ML estimates for known or invented materials:

ML-hybrid DFT (HSE06) run on La2ZnRhO6 (space group R-3) finished: predicted Eg = 1.38 eV
ML-r²SCAN+rVV10 run on BaAc2SnSe2 (space group P63/mmc) finished: predicted Eg = 0.00 eV
ML-r²SCAN+rVV10 with HSE06 band edges run on monolayer BiOI on graphite (remark: this method failed a lab check) finished: Ec − EF at the interface = -0.15 eV
ML-DFT (r2SCAN) run on LaMgAg (space group P-62m) finished: electrical resistivity at 300 K = 78 μΩ-cm
ML-HSE06 with spin-orbit coupling where it matters, over all directions run on Ti(SeO4)2 (space group Pc), carriers: electrons finished: average electron effective mass = 1.68 m0
ML-DD-RSH-CAM with spin-orbit coupling run on NdP3O9·3H2O (space group P-6) (remark: 4f levels left out) finished: predicted Eg = 10.20 eV
ML-DFT (r2SCAN) run on TiNb5C4(20-1) slab (space group C2/m) finished: surface energy per unit area = 2.63 J/m^2
ML-DFT (r2SCAN) run on Mg2Al7 (space group P-31m) finished: plasma energy ħω_p = 9.26 eV
ML-DFT (r2SCAN) run on Ca4Mg3Be3Ag2As8 (space group C222) finished: ΔEf = -0.79 eV per atom
ML-DFT (r2SCAN) run on film of yttrium dihydride on 3C-SiC(001) finished: interfacial energy = 1.69 J/m^2
ML-r²SCAN+rVV10 with HSE06 band edges run on Fm-3m Cs2ZrCl6(111) on F-43m InAs(110) finished: valence band lineup (Cs2ZrCl6 measured from InAs) = -3.08 eV
ML-DFT (r2SCAN) run on Sc3PdH4 (space group P4/mmm) finished: shear modulus G = 51 GPa
ML-hybrid DFT (HSE06) run on VMoS3 (space group P21/m) finished: predicted Eg = 0.32 eV
ML-hybrid DFT (HSE06) run on Ca2SnO4 (space group Cmmm), interstitial H atom (H_{i}) (remark: further charges may be stable) finished: transition level ε(0/1+) measured from the VBM = 3.99 eV
ML-DFT (r2SCAN) run on Ag40Au15Al (space group P1) finished: bulk modulus = 117 GPa
ML-r²SCAN+rVV10 run on amorphous Y12Te10S78 (at.%) (remark: a learned potential made the glass) finished: formation energy per atom (E_form) = -0.32 eV per atom